Machine-learning estimates, not calculations

According to ML-DFT-HSE06, a pair made of a substitutional nitrogen impurity at the oxygen site and a substitutional iodine impurity at the oxygen site in α-quartz silica (remark: shallow levels aren't counted) has an ε(-/0) − Ev of 7.21 eV.

At the ML-estimated DFT-r2SCAN level, P_{i} diffusion in hafnium oxide (HfO2) (Pca21) (polar orthorhombic, q=+1) shows a migration barrier of 1.37 eV.

According to surrogate DFT-HSE06, a pair made of a vacancy on the oxygen sublattice and a substitutional titanium impurity at the copper site in cuprite (cuprous oxide) has a pair binding energy (isolated defects minus complex) for neutral defects of 0.23 eV.

At the ML-DFT-HSE06 level, a pair made of a substitutional sulfur impurity at the carbon site and a substitutional boron impurity at the carbon site in 3C-silicon carbide (F-43m) shows a pair binding energy (isolated defects minus complex) for B_{C}⁻ + S_{C}²⁺ ⇌ (B_{C}-S_{C})⁺ of 0.95 eV.

According to ML-predicted DFT-HSE06, B on Mg's site next to interstitial N in MgO (Fm-3m) has a pair binding energy (isolated defects minus complex) for B_{Mg}⁺ + N_{i}²⁺ ⇌ (B_{Mg}-N_{i})³⁺ of 1.62 eV.

At the ML-estimated DFT-HSE06 level, Be on Al's site next to P on O's site in α-Al2O3 (R-3c) shows a pair binding energy (isolated defects minus complex) for Be_{Al}⁻ + P_{O}³⁺ ⇌ (Be_{Al}-P_{O})²⁺ of 3.1 eV.

At the estimated DFT-HSE06 level, a pair made of a substitutional lithium impurity at the titanium site and a substitutional fluorine impurity at the oxygen site in rutile titanium dioxide (remark: shallow levels aren't counted) shows an ε(0/+) − Ev of 0.34 eV.

At the estimated DFT-r2SCAN level, Pd_{i} diffusion in zirconia (ZrO2) (P42/nmc) (tetragonal, q=+3) shows a migration barrier of 2.43 eV.

According to estimated DFT-HSE06, a pair made of an interstitial manganese atom and a substitutional beryllium impurity at the lanthanum site in rhombohedral lanthanum aluminate (R-3c) has a pair binding energy (isolated defects minus complex) for Be_{La}⁻ + Mn_{i}⁻ ⇌ (Be_{La}-Mn_{i})²⁻ of 1.77 eV.

At the ML-predicted DFT-HSE06 level, a pair made of an interstitial cobalt atom and a substitutional strontium impurity at the lanthanum site in hexagonal lanthanum oxide shows a pair binding energy (isolated defects minus complex) for neutral defects of 3.92 eV.

At the surrogate DFT-HSE06 level, a pair made of substitutional zinc and substitutional oxygen in silicon (Si) shows a pair binding energy (isolated defects minus complex) for O_{Si}⁰ + Zn_{Si}⁻ ⇌ (O_{Si}-Zn_{Si})⁻ of 2.27 eV.

At the ML-estimated DFT-HSE06 level, Hf on Ga's site next to interstitial Ga in wurtzite GaN (P63mc) (remark: shallow levels aren't counted) shows an ε(2+/4+) − Ev of 1.52 eV.